Learned estimates of DFT results (not simulated directly).

With ML-r2SCAN, we obtain for C in Mo at 750 K a grain-boundary segregation free energy ΔG_seg of -2.23 eV.

Calculations on a-Bi-La-O (cation ratio Bi:La = 64:36) with ML-r²SCAN with HSE06's shift (remark: a learned potential made the glass; this method failed a lab check) yield a predicted optical gap E_opt from Tauc extrapolation of 3.13 eV.

With ML-r²SCAN with HSE06's shift, we obtain for amorphous aluminum silicon niobium oxide (Si/(Al+Si+Nb) = 0.26, Nb/(Al+Si+Nb) = 0.2) (remark: a learned potential made the glass; this method failed a lab check) a predicted optical gap E_opt from Tauc extrapolation of 4.57 eV.

Calculations on amorphous Zr48Mg48B4 oxynitride with 54% N with ML-r2SCAN (remark: a learned potential made the glass) yield a static k value of 20.4.